These calculated values have been blurred a little, so none is exact

Crystal	System	Method	0/-1 charge-state transition energy above the VBM [eV]
monoclinic HfO2	W_Hf-O_i complex	approximate HSE06	3.7